crystal  symmetry  case  functional  remark  result
diantimony trioxide  C2/m  -  ML-r2SCAN meta-GGA  -  average LTC at 300 K excluding isotope scattering, from r2SCAN Boltzmann transport calculations 1.92 W/(m K)
Rh(OH)2F  P21/c  (11-1) surface  ML-r2SCAN meta-GGA  -  surface energy γ 0.85 J m-2
La6SnSe3S3O6  I4_1md  -  ML-r2SCAN+rVV10  -  effective hole mass 1.14 m₀
amorphous In58Si42 oxynitride with 27% N  -  -  ML-r2SCAN meta-GGA  a learned potential made the glass  static relative permittivity εr 13.0
MgPtSi  Pnma  -  ML-r2SCAN meta-GGA  -  average linear thermal expansion coefficient at 300 K 12.4 ppm/°C
Si3As2  P63/mmc  -  ML-r2SCAN meta-GGA  -  effective hole mass 0.41 m₀
(10-10)-oriented MgZnSe2 surface  P3m1  -  ML-r2SCAN+rVV10  -  surface energy γ 0.54 J m-2
Pr6Si4S17  P-1  silicon-on-praseodymium antisite, defect formation energy minimized over growth conditions  ML-r2SCAN+rVV10 with HSE06 band edges  further charges may be stable  midgap formation energy 1.59 eV
TaCr2 on AlN(10-10)  -  -  ML-r2SCAN meta-GGA  -  specific interfacial energy 2.79 J m-2
amorphous 61.1SiO2–24.3La2O3–14.6Ta2O5 (mol%)  -  -  ML-r2SCAN meta-GGA  a learned potential made the glass  predicted electronic band gap taking tail states into account 4.22 eV
amorphous Si82B13Zn5 oxide  -  -  ML-r2SCAN meta-GGA  a learned potential made the glass  static relative permittivity εr 3.94
GaSiAs2  R3m  Si/Ga site exchange, charge: 0  ML-r2SCAN meta-GGA  -  formation energy of a close antisite pair 0.44 eV